Surrogate-model predictions

Q: What does ML-HSE06 give for a nearest-neighbor pair of lithium substituting for hafnium and fluorine substituting for oxygen in monoclinic HfO2 (remark: shallow levels aren't counted)?
A: The transition level above valence band (+1/0) is 0.82 eV.

Q: What does surrogate HSE06 give for substitutional Se on the C sublattice paired with Si on the C site in 4H-SiC?
A: The binding energy (positive if they attract) (Fermi level at the valence band's top) is -0.32 eV.